ML-r2SCAN+rVV10 gives the Ba (110)/Ti-terminated Ti2AlC (0001) interface (remark: this method failed a lab check) a work of separation of 1.87 J m-2.